ML estimates for materials that may not exist (not simulated directly)

According to ML-r2SCAN+rVV10 with HSE06 band edges, LiBr(100) on a CsCuO(110) substrate has a band offset VBM(LiBr) − VBM(CsCuO) of -4.24 eV.
According to ML-r2SCAN+rVV10 with HSE06 band edges, a film of Cu(001) on SnO2-ended BaSnO3(001) has a barrier height ΦBn of -0.05 eV.
At the ML-r2SCAN level, amorphous Si32.4Ca7.6O35.4N24.6 (remark: a learned potential made the glass) shows an ε(0) of 7.8.
At the ML-r2SCAN+rVV10 level, ordered Mg0.8Cd0.2Te0.2Se0.8(100) (#82) shows an E_vac − E_VBM of 6.21 eV.
At the ML-r2SCAN+rVV10 level, amorphous Zr18.9Bi11.3Pb3.6Ti2.6O63.6 (remark: a learned potential made the glass) shows a density ρ of 6.68 g/cm^3.
At the ML-r2SCAN level, a dilute Hf solute in Cr (Im-3m) shows an impurity solution energy relative to its pure element of 1.44 eV.
According to ML-r2SCAN+D3, amorphous arsenic-antimony-sulfur (11 at.% As, 23 at.% Sb and 66 at.% S) (remark: a learned potential made the glass) has an estimated band gap excluding tail states of 1.69 eV.
According to ML-r2SCAN, Y2CoIrGa (#44) has a bare plasma frequency ωpl of 3.05 eV.
At the ML-r2SCAN+rVV10 level, the (11-2) surface of SrPd2Bi2 (P21/m) shows a work function φ of 3.93 eV.
According to ML-r2SCAN+rVV10, amorphous Zr24.3Si6.8Ga6Al2.8O30.1N30.1 (remark: a learned potential made the glass) has a modulus of elasticity in tension of 146 GPa.
According to ML-r2SCAN+rVV10 with HSE06 band edges, Ir(100) deposited on Ag2SiS3(001) (remark: this method failed a lab check) has a barrier height ΦBn of 1.21 eV.
At the ML-r2SCAN+rVV10 level, CsBi2VO6 (#9) shows a G-modulus of 19.0 GPa.
According to ML-HSE06, YBi7Mo4O24 (#1) has an estimated band gap Eg of 3.41 eV.
At the ML-r2SCAN level, Tm3Ni6Ge2 (#229) shows a bulk resistivity at room temperature of 79 micro-ohm cm.
According to ML-r2SCAN+rVV10, amorphous Ta53Sb27Si14Mg6 oxide (remark: a learned potential made the glass) has a modulus of elasticity in tension of 87 GPa.
At the ML-r2SCAN with HSE06's shift level, amorphous Ti14.3Si11.7Hf7.3O66.7 (remark: a learned potential made the glass; this method failed a lab check) shows an estimated Tauc band gap of 4.38 eV.
According to ML-r2SCAN, lanthanum lutetium oxide(11-1) (#8) has an E_vac − E_VBM of 5.02 eV.
At the ML-r2SCAN+rVV10 with HSE06 band edges level, InTe(100) deposited on BaZnOS(010) (remark: this method failed a lab check) shows a barrier height ΦBn of 1.28 eV.
According to an ML model of a dielectric-dependent hybrid with spin–orbit coupling, the β-(Al0.75In0.25)2O3/β-Al0.75In0.5Ga0.75O3 heterojunction, pseudomorphic on β-Al0.5Ga1.5O3(−201) (remark: this method failed a lab check) has a band offset VBM(β-Al1.5In0.5O3) − VBM(β-Al0.75In0.5Ga0.75O3) of -0.35 eV.
According to ML-r2SCAN with HSE06 band edges, the Ta3B4/AlP(001) metal-semiconductor junction (remark: this method failed a lab check) has a barrier height ΦBn of 0.65 eV.
At the ML-r2SCAN level, an amorphous SiO2/HfO2 gate stack with 75% Ag–25% Rb oxide dipole layer (remark: a learned potential made the glass; this method failed a lab check; the HfO2 is largely crystalline) shows a threshold voltage shift ΔVth of -1.287 V.
According to ML-r2SCAN+D3, amorphous gallium-antimony-tellurium-sulfur (40 at.% Ga, 15 at.% Sb, 23 at.% Te and 22 at.% S) (remark: a learned potential made the glass) has a formation energy of -0.37 eV/atom.
At the ML-r2SCAN level, CaBeO2 (#63) shows an estimated band gap Eg of 4.89 eV.
At the ML-r2SCAN level, a neutral Ge vacancy in Cr2RuGe (#44) (Ge-rich) shows an E_f of 2.13 eV.
At the ML-HSE06 level, a substitutional Mo impurity at the vanadium site in CrVO4-type indium vanadate (remark: further charges may be stable) shows a charge-state transition level (+1/0) referenced to the VBM of 3.91 eV.
At the ML-r2SCAN+rVV10 level, the graphite–ML MoS2 interface shows an ideal work of separation (unrelaxed) of 0.34 J/m2.
At the ML-r2SCAN level, KPtBi2 (P4/mmm) shows a formation energy of -0.28 eV/atom.
At the ML-r2SCAN+rVV10 with HSE06 band edges level, ZrSiO4(100) on a HfSe3(001) substrate shows a band offset VBM(ZrSiO4) − VBM(HfSe3) of -3.03 eV.
According to ML-r2SCAN with HSE06 band edges, a substitutional La impurity at the Ge site in CaGeSiO5 (#15) (optimal growth conditions for forming the defect) (remark: further charges may be stable) has a midgap formation energy of 3.20 eV.
At the ML-r2SCAN with HSE06 band edges level, antisite Si on the F sublattice in Y4TiSi2O9F6 (#63) (optimal growth conditions for forming the defect) (remark: further charges may be stable) shows a midgap formation energy of 1.62 eV.
At the ML-r2SCAN level, ScCu on AlGaSb2(001) shows an areal energy density of the interface of -0.39 J/m2.
According to ML-r2SCAN, SrCaNi3P2 (#64) has an estimated band gap Eg of 0.00 eV.